Formula, Symmetry, Theory, Remark, Result
monolayer SnS/Cr (110) interface, -, ML-r2SCAN+rVV10 with HSE06 band edges, this method failed a lab check, electron barrier 1.0 eV
LaSi on amorphous HfO2, -, ML-r2SCAN, a learned potential made the glass; this method failed a lab check, effective work function 3.3 eV
trigonal Ca₂CdHg₃O₆, "P-3m1, #164", ML-r2SCAN, -, mean electron effective mass 0.5 electron masses
Si₂₀.₇Al₁₃.₄Y₆.₅O₃₅.₆N₂₃.₈ glass, -, ML-HSE06, a learned potential made the glass, predicted gap with tail states 4.4 eV